ML-r2SCAN gives the (110) MgSiP2 surface in I-42d, no. 122 (from the bulk band edges) an ionization energy of 5.6 eV.
ML-HSE06 gives the (010) Cu2SiSe3 surface in Cmc21, no. 36 (from the bulk band edges) an ionization energy of 5.6 eV.
ML-HSE06 gives the (01-1) Yb2(C2O4)(HPO3)2·4H2O surface in P-1, no. 2 (from the bulk band edges) an ionization energy of 8.8 eV.
ML-r2SCAN gives the (110) surface of Rb3RuF7 in P4/mbm (from the bulk band edges) an ionization energy of 4.4 eV.
ML-HSE06 predicts that the (10-14) surface of NaLuSe2 in R-3m (from the bulk band edges) has an ionization energy of 5.5 eV.
ML-HSE06 gives the (01-12) surface of Li3(CO3)F in R-3c (from the bulk band edges) an ionization energy of 7.2 eV.
ML-r2SCAN gives the (102) surface of MgRuNbO6 in P212121 (from the bulk band edges) an ionization energy of 6.9 eV.
ML-r²SCAN+U gives the (10-1) Na2CoSiO4 surface in Pc, no. 7 (from the bulk band edges) an ionization energy of 4.7 eV.
ML-HSE06 predicts that the (101) CsNaS surface in P4/nmm, no. 129 (from the bulk band edges) has an ionization energy of 3.5 eV.
ML-HSE06 predicts that the (110) Zn2Ru3O8 surface in C2/m, no. 12 (from the bulk band edges) has an ionization energy of 6.3 eV.
ML-HSE06 gives the (101) C3H8Br5Ti2CuO2Os surface in P-1, no. 2 (from the bulk band edges) an ionization energy of 5.8 eV.
ML-HSE06 predicts that the (11-20) Sr2InGaO5 surface in P63/mmc, no. 194 (from the bulk band edges) has an ionization energy of 5.6 eV.
ML-r²SCAN+rVV10 gives the (-111) surface of Na2AgAsS4 in P-1 (from the bulk band edges) an ionization energy of 5.3 eV.
ML-r2SCAN gives the (100) surface of Fe3ReO8 in C2 (from the bulk band edges) an ionization energy of 7.1 eV.
ML-r2SCAN gives the (110) surface of Ag2CdTiS4 in I-42m (from the bulk band edges) an ionization energy of 6.2 eV.
ML-r2SCAN gives the (001) LaTaO4 surface in C2/c, no. 15 (from the bulk band edges) an ionization energy of 7.0 eV.